Estimates from a network trained on simulations for materials that may not exist (not simulated directly).

We ran ML-r2SCAN+rVV10 on the (130) surface of KY2CuSe4 (space group Cmcm) and found that its valence band maximum below the vacuum level is 4.52 eV. We ran ML-r2SCAN on a (111) slab of tritin tetroxide (Sn3O4) (space group #204) and found that its valence band maximum below the vacuum level is 5.32 eV. When a (10-11) slab of GdHCl2 (space group #194) is calculated with ML-r2SCAN+rVV10, the valence band maximum below the vacuum level is 7.21 eV. We ran ML-r2SCAN on a (130) slab of GeSiO4 (space group #15) and found that its valence band maximum below the vacuum level is 8.01 eV. When the (010) surface of In2BeSiTe4 (space group Pmn21) is calculated with ML-r2SCAN+rVV10, the valence band maximum below the vacuum level is 4.41 eV. We ran ML-r2SCAN on a (101) slab of ErVO3 (space group #62) (remark: 4f levels left out) and found that its valence band maximum below the vacuum level is 3.30 eV. We ran ML-r2SCAN+rVV10 on a (11-20) slab of Li2SrPbSb2 (space group #164) and found that its valence band maximum below the vacuum level is 3.91 eV. When the (20-3) surface of BaAl4P4Se (space group Cm) is calculated with ML-r2SCAN, the valence band maximum below the vacuum level is 5.04 eV.